Note: every value here is a machine-learned estimate of the named method's result; none was calculated or measured. Some random noise has been added.

Surrogate HSE06 | one F atom in an interstitial position next to H at a site normally held by Se in zinc-blende ZnSe | neutral complex binding energy | about 2.66 eV
The entry for the first-neighbour pair formed by the B_W substitutional defect and a single Ta adatom in monolayer WSe2 records the surrogate HSE06 pair binding energy (energy of the isolated neutral defects minus that of the neutral pair) as 4.9 eV.
For the vacancy-dopant cluster AsS3V in Si (Fd-3m) (remark: all defects neutral), the total cluster binding energy at the surrogate HSE06 level of theory is 10.09 eV.
Based on surrogate HSE06, the neutral binding energy (referenced to the two isolated neutral defects, positive if pairing is favoured) for the 1NN complex of one Ga atom in place of a host Si atom with the Si vacancy in zircon, ZrSiO4 is estimated at 0.4 eV.
The surrogate r2SCAN data give the interface segregation energy for the V3Pd (relaxed from COD 1523039)/Si(111) heterointerface hosting one Nb atom in an interstitial position (remark: an idealized interface) as about -2.9 eV.
With exchange and correlation described by surrogate HSE06, the binding energy (drop in energy from two distant neutral defects to one neutral pair) for a single Sb atom replacing Se with the Pd_W substitutional defect as its nearest neighbour in WSe2 (P63/mmc) is 1.11 eV.
Note on the Ru/Si(111) heterointerface hosting the B_Si substitutional defect (remark: an idealized interface): energy of segregation (dopant at the optimal interface site minus dopant in the semiconductor) with surrogate r2SCAN is about -0.71 eV.
The surrogate r2SCAN number for the interface segregation energy of interstitial S at the boundary between Si(111) and a film of Mg2La (remark: an idealized interface) is -3.1 eV.
The relaxed separation work (lower of the values for leaving the impurity on the film or on the substrate) that surrogate r2SCAN assigns to the Ir(001)-on-wurtzite-type ZnO(10-10) interface carrying an amount of C equivalent to 0.86 ML (remark: not checked against measurements) is 1.2 J/m2.
Checked the surrogate r2SCAN energy of segregation (dopant at the optimal interface site minus dopant in the semiconductor) for an extra S atom between lattice sites at the interface that Ge(001) forms with Yb3Si5 (AlB2 type with ordered vacancies) (remark: an idealized interface) and got about -1.94 eV.
Next is the first-neighbour pair formed by one Mo atom in place of a host Si atom and Be substituting for Si in hafnon, HfSiO4 (remark: all defects neutral), where surrogate HSE06 puts the binding energy at about 3.2 eV.
Density functional theory with surrogate HSE06 puts the binding energy (cost of moving the two defects far apart, all species neutral) for a complex of the Li_i defect and Pd at a site normally held by Si at nearest-neighbour separation in SiGe, ordered as zinc blende (the real alloy is random) at 1.88 eV.
Applied to the vacancy-dopant cluster N2V in Ge after capturing Pd at an interstitial site, surrogate HSE06 gives the sequential binding energy (energy with which the preformed neutral cluster holds one further neutral interstitial) as 2.67 eV.
Using surrogate HSE06, we find that the binding energy (drop in energy from two distant neutral defects to one neutral pair) for a single In atom replacing Si with the Si vacancy as its nearest neighbour in SiGe, ordered as zinc blende (the real alloy is random) is 1.60 eV.
